Estimated by a model fitted to DFT

estimated r²SCAN predicts that Co_i diffusion in HfO2 in No. 14 (monoclinic, q=+3) has a migration barrier of 3.69 eV. ML-predicted HSE06 predicts that a complex of Te replacing Si and a Si vacancy in 4H-SiC has a pair binding energy for (Te_Si–V_Si)⁰ formed from Te_Si⁺¹ + V_Si⁻¹ (positive if bound) of 2.47 eV. ML-estimated HSE06 predicts that a complex of Ca replacing Ti and interstitial H in anatase TiO2 has a pair binding energy for (Ca_Ti–H_i)⁺¹ formed from Ca_Ti⁰ + H_i⁺¹ (positive if bound) of 0.19 eV. ML-estimated r²SCAN gives Ge-vacancy-assisted migration of Ge-site Mo in Ge (q=+2) a migration barrier of 1.58 eV. ML-predicted r²SCAN gives W_i diffusion in InP (q=+2) a migration barrier of 1.26 eV. ML-estimated HSE06 predicts that a complex of La replacing Zr and interstitial Ni in m-ZrO2 (remark: shallow levels aren't counted) has a charge-state transition level (+1/0) under the CBM of 2.82 eV. estimated HSE06 gives Na on Ca's site next to Ti on Ca's site in CaF2 in Fm-3m (remark: shallow levels aren't counted) a charge-state transition level (-1/-2) referenced to the VBM of 9.37 eV. ML-HSE06 predicts that a complex of a substitutional O impurity and a substitutional Te impurity in diamond (C) (remark: shallow levels aren't counted) has a charge-state transition level (+1/0) under the CBM of 2.68 eV. estimated HSE06 gives a complex of Zn replacing Si and interstitial N in alpha-quartz SiO2 a pair binding energy for neutral defects (positive if bound) of 4.02 eV. surrogate HSE06 gives a complex of an O vacancy and interstitial Ni in alpha-Al2O3 in No. 167 a pair binding energy for (V_O–Ni_i)⁺⁴ formed from V_O⁺² + Ni_i⁺² (positive if bound) of -1.25 eV. estimated HSE06 gives a complex of Al replacing Ga and interstitial Cu in GaN a pair binding energy for neutral defects (positive if bound) of 0.09 eV. ML-estimated HSE06 predicts that Re on Zn's site next to a vacancy of Zn in wurtzite ZnO in P63mc (remark: shallow levels aren't counted) has a charge-state transition level (+1/0) referenced to the VBM of 2.07 eV. surrogate HSE06 predicts that Ga_i diffusion in In2O3 in No. 206 (bixbyite, q=+3) has a migration barrier of 1.02 eV. surrogate HSE06 predicts that Ge on Zr's site next to interstitial K in HfZrO4 in Pc (an ordered alloy) has a pair binding energy for (Ge_Zr–K_i)⁺¹ formed from Ge_Zr⁰ + K_i⁺¹ (positive if bound) of 0.54 eV. estimated HSE06 gives a complex of Sc replacing Ga and Se replacing O in beta-Ga2O3 (remark: shallow levels aren't counted) a charge-state transition level (+2/0) referenced to the VBM of 1.51 eV. ML-HSE06 predicts that a complex of Li replacing Be and S replacing O in wurtzite BeO has a pair binding energy for (Li_Be–S_O)⁰ formed from Li_Be⁻¹ + S_O⁺¹ (positive if bound) of 1.34 eV. ML-estimated HSE06 gives a complex of O replacing N and Sn replacing Al in AlN a pair binding energy for Fermi energy at the valence band edge (positive if bound) of -0.88 eV. ML-estimated HSE06 gives a complex of C replacing Sc and interstitial Na in cubic Sc2O3 in No. 206 a pair binding energy for (C_Sc–Na_i)⁺² formed from C_Sc⁺¹ + Na_i⁺¹ (positive if bound) of 0.63 eV. estimated HSE06 gives Be on Si's site next to Pd on Si's site in diamond cubic Si in Fd-3m a pair binding energy for (Be_Si–Pd_Si)⁻² formed from Be_Si⁻² + Pd_Si⁰ (positive if bound) of 0.5 eV. surrogate HSE06 predicts that a complex of Sn replacing Ge and interstitial N in α-quartz GeO2 has a pair binding energy for (Sn_Ge–N_i)⁻² formed from Sn_Ge⁰ + N_i⁻² (positive if bound) of 0.32 eV. ML-estimated HSE06 predicts that a complex of Br replacing O and Na replacing La in hexagonal La2O3 (remark: shallow levels aren't counted) has a charge-state transition level (-1/-3) referenced to the VBM of 5 eV. estimated HSE06 gives a complex of Na replacing Mo and Nb replacing Mo in molybdenite (MoS2) in No. 194 a pair binding energy for (Na_Mo–Nb_Mo)⁻¹ formed from Na_Mo⁻¹ + Nb_Mo⁻¹ + h⁺ (positive if bound) of 0.25 eV. surrogate HSE06 gives a complex of B replacing In and Ge replacing Zn in InGaZnO4 in No. 10 (ordered alloy) a pair binding energy for (B_In–Ge_Zn)⁺² formed from B_In⁰ + Ge_Zn⁺² (positive if bound) of 0.24 eV.